Rough figures, taken from calculations and perturbed at random

With approximate HSE06 hybrid DFT, we obtain for the complex formed by Sr replacing Hf and F replacing O in monoclinic HfO2 a pair binding energy (Fermi level at the conduction band minimum, positive if bound) of 0.85 eV.